Surrogate-model predictions

* cubic ScS (100) grown on monoclinic Hf2Te (001): ML-estimated r²SCAN+rVV10 work of separation 1.1 J/m²
* hexagonal PtSn (10-11) grown on chalcopyrite CuBS2 (103): ML-estimated r²SCAN+rVV10 (remark: this method failed a lab check: work of separation) work of separation 1.3 J/m²
* hexagonal NbSi2 (0001) grown on β-TeO3 (0001): ML-estimated r²SCAN+rVV10 (remark: this method failed a lab check: work of separation) work of separation 5.2 J/m²
* D03 LaMg3 (100) grown on cubic LuS (100): ML-estimated r²SCAN+rVV10 work of separation 1.4 J/m²
* Fm-3m Ca(111) on P63/mmc ZrNi3(0001): ML-estimated r²SCAN+rVV10 work of separation 2.4 J/m²
* fcc Cu (111) grown on γ′-Cu3Al (001): ML-estimated r²SCAN+rVV10 work of separation 3.4 J/m²
* cubic ScAs (100) grown on rhombohedral PdCoO2 (0001): ML-estimated r²SCAN+rVV10 work of separation 3.5 J/m²
* MgB2 (10−11)/Zr (0001) interface: ML-estimated r²SCAN+rVV10 (remark: this method has passed no lab check, and failed one on pairs that react) work of separation 3.9 J/m²
* cubic HfRu (110) grown on orthorhombic PbBr2 (101): ML-estimated r²SCAN+rVV10 (remark: this method failed a lab check: work of separation) work of separation 1.4 J/m²
* cubic LaPd3 (110) grown on hexagonal SrPd5 (10-10): ML-estimated r²SCAN+rVV10 work of separation 3.2 J/m²
* cubic Mo3Ga (111) grown on hcp Lu (0001): ML-estimated r²SCAN+rVV10 work of separation 4 J/m²
* cubic Nb3Al2C (100) grown on tetragonal WB (001): ML-estimated r²SCAN+rVV10 work of separation 4.1 J/m²
* cubic SrF2 (111) grown on tetragonal BaHfN2 (001): ML-estimated r²SCAN+rVV10 work of separation 0.4 J/m²
* cubic TmAu (100) grown on fcc Co (111): ML-estimated r²SCAN+rVV10 work of separation 3.5 J/m²
* tetragonal FePt (001) grown on cubic LaRh2 (111): ML-estimated r²SCAN+rVV10 work of separation 3.1 J/m²
* hexagonal Ru7B3 (10-10) grown on monoclinic TaSb2 (20-1): ML-estimated r²SCAN+rVV10 work of separation 2.8 J/m²